# A fitted model's guesses for known or invented materials (not simulated directly)

According to ML-r2SCAN+rVV10, K2ZnGeS4 in I-4, #82 has an atomic volume of 24.7 A^3/atom.
According to ML-r2SCAN, Al10Ga3Fe3Ni12 in P4/mmm has an Im ε_inter at ħω = 1 eV of 21.0.